Surrogate-model predictions

According to ML-estimated r2SCAN+rVV10, P4/mbm Mo3B2(110) on R-3m PdCoO2(01-12) has a work of separation of 3.8 J/m².
At the ML-estimated r2SCAN+rVV10 level, ZnSb2O6(100)/CaO(100) shows a work of separation of 0.76 J/m².
According to ML-estimated r2SCAN+rVV10, P6/mmm LaCu2(0001) on Pnma HfSi(210) has a work of separation of 2.63 J/m².
At the ML-estimated r2SCAN+rVV10 level, Tm(0001)/PbCl2(100) (remark: this method failed a lab check: work of separation) shows a work of separation of 2.19 J/m².
According to ML-estimated r2SCAN+rVV10, CuSbS2(001)/Cu2ZnSiS4(010) has a work of separation of 0.85 J/m².
According to ML-estimated r2SCAN+rVV10, Sr(111) on ZnO(10−10) (wurtzite structure) (remark: this method failed a lab check: a work of adhesion's change between two substrates) has a work of separation of 1.54 J/m².
According to ML-estimated r2SCAN+rVV10, Fd-3m LaRh2(111) on R-3 CaSnO3(0001) (remark: this method failed a lab check: work of separation) has a work of separation of 1.87 J/m².
According to ML-estimated r2SCAN+rVV10, Co2FeAl(110)/SiO2(100) (P41212) (remark: this method failed a lab check: work of separation) has a work of separation of 2.32 J/m².
At the ML-estimated r2SCAN+rVV10 level, HgPo(110)/TiGa3(112) shows a work of separation of 1.42 J/m².
At the ML-estimated r2SCAN+rVV10 level, SrMg(100)/YF3(010) (remark: this method failed a lab check: work of separation) shows a work of separation of 0.6 J/m².
According to ML-estimated r2SCAN+rVV10, FePt(001)/YbSi2(11-20) has a work of separation of 3.47 J/m².
According to ML-estimated r2SCAN+rVV10, RuAs2(010)/Ag2SeO4(001) has a work of separation of 1.47 J/m².